Estimates for ideal, clean interfaces

{"formula": "cubic MgAg(110)/fcc Pd(110) stack", "xc": "surrogate r²SCAN+rVV10", "work of separation W_sep [J/m²]": 3.56}
{"formula": "fcc Pd(111)/tetragonal Ni2B(110) stack", "xc": "surrogate r²SCAN+rVV10", "work of separation W_sep [J/m²]": 3.94}
{"formula": "rhombohedral Pt2Te3(0001)/hexagonal CdS(10-10) stack", "xc": "surrogate r²SCAN+rVV10", "remark": "this method failed a lab check: work of separation", "work of separation W_sep [J/m²]": 0.43}
{"formula": "cubic LaSn3(100)/tetragonal TiAl3(101) stack", "xc": "surrogate r²SCAN+rVV10", "work of separation W_sep [J/m²]": 2.35}
{"formula": "Im-3m Mo(110) on P63/mcm Hf5Si3(0001)", "xc": "surrogate r²SCAN+rVV10", "work of separation W_sep [J/m²]": 4.5}
{"formula": "Ti(0001)/Ca-terminated CaSnO3(010) interface", "xc": "surrogate r²SCAN+rVV10", "remark": "this method failed a lab check: a work of adhesion's change between two substrates", "work of separation W_sep [J/m²]": 2.09}
{"formula": "tetragonal TaP(001)/rhombohedral PdCoO2(01-15) stack", "xc": "surrogate r²SCAN+rVV10", "work of separation W_sep [J/m²]": 4.19}
{"formula": "tetragonal MnIr(112)/trigonal ZrTe2(0001) stack", "xc": "surrogate r²SCAN+rVV10", "work of separation W_sep [J/m²]": 1.38}
{"formula": "hexagonal Ta4AlC3(0001)/orthorhombic Si2N2O(110) stack", "xc": "surrogate r²SCAN+rVV10", "remark": "this method failed a lab check: work of separation", "work of separation W_sep [J/m²]": 2.54}
{"formula": "P42/mnm MgH2(100) on P-3m1 Ag2BaS2(0001)", "xc": "surrogate r²SCAN+rVV10", "work of separation W_sep [J/m²]": 0.59}
{"formula": "Pd(111)/Sb2O3(100) interface", "xc": "surrogate r²SCAN+rVV10", "remark": "this method failed a lab check: a work of adhesion's change between two substrates", "work of separation W_sep [J/m²]": 0.89}
{"formula": "P-6m2 WN(10-10) on R-3c ZnCO3(10-14)", "xc": "surrogate r²SCAN+rVV10", "remark": "this method failed a lab check: work of separation", "work of separation W_sep [J/m²]": 0.43}